Surrogate-model predictions

Be on Zr's site next to Ga on O's site in monoclinic ZrO2 was studied in estimated HSE06, where its complex binding energy, Be_Zr(-2) + Ga_O(+5) → Be_Zr–Ga_O(+3) equals 4.53 eV.

S on C's site next to interstitial vanadium (V, which isn't a vacancy) in 4H-SiC [P63mc] was studied in estimated HSE06, where its binding energy of the complex for S_C^2+ + vanadium_i^1+ → (S_C-vanadium_i)^3+ (energy cost of separating the pair) equals -0.83 eV.

Within surrogate HSE06, the Y_Hf-Fe_i pair in monoclinic HfO2 is found to have an energy lowering upon pairing, Y_Hf(-1) + Fe_i(+4) → Y_Hf–Fe_i(+3) of 1.21 eV.

One Ti atom in place of a host Zn atom in the first coordination shell of one Ni atom in an interstitial position in sphalerite (ZnS) was studied in ML-estimated HSE06, where its energy lowering upon pairing, Ti_Zn(+1) + Ni_i(+1) → Ti_Zn–Ni_i(+2) equals 0.09 eV.

N at a site normally held by O in the first coordination shell of one Li atom in place of a host La atom in hexagonal La2O3 [P-3m1] was studied in ML-predicted HSE06, where its charge-conserving binding energy for Li_La(-2) + N_O(+2) → Li_La–N_O(0) equals 1.42 eV.

Within ML-predicted HSE06, Ge on a lattice site complexed with the vanadium interstitial in diamond cubic Si [Fd3̄m] is found to have a binding energy Eb (Ge_Si (q = 0) + vanadiumᵢ (q = +2) ⇌ (Ge_Si–vanadiumᵢ) (q = +2), positive means attraction) of 0.01 eV.

Within ML-estimated HSE06, a complex of germanium at an indium site and sulfur in place of one oxygen atom in bixbyite In2O3 [Ia-3] is found to have a binding energy (positive if they attract) (Ge_In(+1) + S_O(+2) → Ge_In–S_O(+3)) of -0.08 eV.

A complex of barium on the gallium site and magnesium substituting for gallium in zinc-blende GaAs was studied in ML-predicted HSE06, where its binding energy (positive if they attract) (between neutral defects) equals 0.64 eV.

The Nb_Zn substitutional defect paired with Re substituting for Zn at nearest-neighbour distance in zincite (ZnO) was studied in ML-HSE06, where its complex binding energy for total charge +5 equals -2.13 eV.

Within ML-HSE06, an extra, interstitial H atom paired with a Li interstitial in diamond-cubic Ge [Fd-3m] is found to have a binding energy in the neutral charge state of 1.44 eV.

Substitutional In on the Si site paired with interstitial Mn at nearest-neighbour distance in β-Si3N4 was studied in ML-predicted HSE06, where its complex binding energy with E_F at mid-gap equals 0.92 eV.

Within ML-HSE06, the Lu_Si-S_O complex in alpha-quartz SiO2 is found to have a neutral complex dissociation energy of 1.98 eV.

Within estimated HSE06, germanium replacing a magnesium atom next to interstitial nickel in rock-salt MgO is found to have a binding energy for all-neutral constituents of 0.86 eV.

Within ML-estimated HSE06, the 1NN complex of substitutional Be on the Hf site with the Ba-on-Hf substitution in Hf0.5Zr0.5O2 in hafnia's polar orthorhombic form, with Hf and Zr in alternate (001) planes is found to have a neutral-state association energy of 2.41 eV.

Within ML-predicted HSE06, an interstitial Co atom next to B on the Al sublattice in corundum (Al2O3) is found to have a binding energy of the complex formed via B_Al(0) + Co_i(+3) → B_Al–Co_i(+3) of 1.48 eV.

Within surrogate HSE06, the 1NN complex of a single Zn atom replacing Y with As occupying one O site in cubic Y2O3 [Ia-3] is found to have a defect-pair binding energy for As_O(+5) + Zn_Y(+1) → As_O–Zn_Y(+6) of 2.32 eV.

Within surrogate HSE06, Cd replacing a Ca atom paired with a Mn atom occupying a Ca site in CaF2 [Fm-3m] is found to have a binding energy for Cd_Ca(0) + Mn_Ca(-1) → Cd_Ca–Mn_Ca(-1) of 0.39 eV.

La at a site normally held by Ga and a single Mg atom replacing Ga on neighbouring sites in β-Ga2O3 [C2/m] was studied in ML-predicted HSE06, where its charge-neutral pair binding energy equals 0.38 eV.

Within ML-HSE06, a Co_i interstitial beside Li in place of one Ti atom in anatase TiO2 [I41/amd] is found to have a reaction energy gain for Li_Ti(-3) + Co_i(+2) → Li_Ti–Co_i(-1) of 1.21 eV.

A Ni interstitial beside N replacing a C atom in diamond was studied in estimated HSE06, where its binding energy of the 0 complex equals 2.05 eV.

Within ML-HSE06, a copper interstitial next to a manganese interstitial in wurtzite GaN [P63mc] is found to have a stabilization energy of the pair in Cu_i(+1) + Mn_i(0) + e⁻ → Cu_i–Mn_i(0) of 0.89 eV.

The In vacancy immediately neighbouring Sr occupying one In site in cubic InP [F-43m] was studied in estimated HSE06, where its complex binding energy for total charge +1 equals 1.57 eV.

Within ML-HSE06, the O_As-F_i complex in zinc-blende BAs is found to have a binding energy for all-neutral constituents of 2.89 eV.

Within ML-estimated HSE06, an extra Cu atom between lattice sites adjacent to the Ga_Si substitutional defect in SiGe, ordered as zinc blende (the real alloy is random) is found to have a binding energy (positive if they attract) (Ga_Si(-1) + Cu_i(+1) → Ga_Si–Cu_i(0)) of 0.48 eV.